Estimates, from a fitted model

Columns: ML-estimated energy gap [electronvolts]; ML-estimated formation energy [eV/atom]
La1.8Y0.2S2Se: 2.34 -2.44
Re3Si6O6F11 (Pnma): 4.14 -2.76
Rb1.9K0.1SnHgTe4: 1.10 -0.64
K2CdGeS4: 3.26 -1.04
Sr1.9Ca0.1NiWO6: 3.16 -2.63
yttrium lanthanum manganese oxide (Y0.9La0.1MnO3): 1.38 -3.03
CdSiSbAs (Cc): 1.13 -0.10
zinc calcium oxide (Zn0.93Ca0.07O): 3.28 -1.88
Li0.85Zn0.15Si1.95Ga0.05N3 (Cmc21): 5.74 -1.28
Cs2Mg6Si3Bi2S16: 2.50 -1.22
Sr3Bi0.3As0.7N: 1.04 -1.07
TiBi24.99Sb0.01O39: 3.09 -1.34
rubidium zirconium silver sulfide (Rb2ZrAg2S4): 2.72 -1.20
K3Ta2SbS11: 2.13 -0.94
mercury zinc telluride (Hg0.7Zn0.3Te): 0.28 -0.27
gold selenide (Au0.7Se0.3): 1.38 0.02
lithium copper zirconium telluride (LiCu3ZrTe4) (P-43m): 1.69 -0.60
aluminum manganese nitride (Al0.58Mn0.42N): 2.66 -1.13
CeBSe2O: 2.08 -1.99
magnesium bismuth oxide (MgBiO3): 2.14 -1.88
magnesium calcium silicide (Mg1.4Ca0.6Si): 0.81 -0.41
CaSe0.47O0.53: 4.18 -2.78
potassium yttrium thallium sulfide (KY2TlS4): 2.61 -1.92
K2LiCr2GaSe6: 1.38 -1.04
Yb2Sm8S14O: 1.97 -2.44
Cu1.9Ag0.05Zn1.1Sn0.96Se4: 1.02 -0.49
InAs0.17P0.83: 1.20 -0.35
Zn0.6Sr0.4MnTe3: 0.46 -0.63
potassium lithium zinc selenide (K0.3Li1.7ZnSe2): 2.94 -1.21
Rb6H7P0.92N0.08Cl2: 3.69 -0.79
cadmium calcium oxide (Cd0.1Ca0.9O): 5.71 -3.09
SiB (C2/m): 1.49 -0.09